# Output of a DFT surrogate for real and hypothetical materials (not calculations)

| Crystal | Symmetry | Case | Functional | Result |
|---|---|---|---|---|
| monoclinic Sc2MnLi3S6 | C2/m, no. 12 | - | ML-r2SCAN meta-GGA | room-temperature resistivity 109 μΩ cm |
| Cs6Mg9In2Cu3 | P4/mmm | - | ML-r2SCAN meta-GGA | direction-averaged coefficient of linear thermal expansion (CLTE) at room temperature 26 10⁻⁶/K |
| monoclinic CaSrGe4B4O16 (1 0 0) surface | P21, no. 4 | from the bulk band edges | ML-HSE06 hybrid DFT | IP 9.1 eV |
| tetragonal NiSi2Sb | P4/nmm, no. 129 | - | ML-r2SCAN+rVV10 | predicted bandgap 0.0 eV |
| orthorhombic Ag2MgSr6 (1 1 0) surface | Immm, no. 71 | - | ML-RPBE | S adsorption energy (RPBE) -2.9 eV |
| rhombohedral WLaO3 (10-14) surface | R3c, no. 161 | - | ML-r2SCAN+rVV10 | surface energy per unit area 1.6 J m-2 |
| Fe2Ga | P63/mmc | (11-22) surface | ML-RPBE | H adsorption energy (RPBE) -0.5 eV |
| film of cubic ZnSe(110) on cubic ZnAl2O4(111) | - | - | ML-r2SCAN+rVV10 with HSE06 band edges | valence band step from the substrate to the film 1.8 eV |